{"formula": "tetragonal MgNb2Rh2Pd3(100) surface", "sg": "I-42d", "xc": "ML-r²SCAN", "surface energy σ [J m-2]": 1.88}